Surrogate-model predictions

Calculations on a cubic NbC(100)/hexagonal LaGa₂(0001) stack with ML-estimated r2SCAN+rVV10 yield a W_sep of 1.99 J/m². With ML-estimated r2SCAN+rVV10, we obtain for a Rh(001)/Ti-terminated Ti₂SC(0001) stack (remark: this method has passed no lab check, and failed one on pairs that react) a W_sep of 6.17 J/m².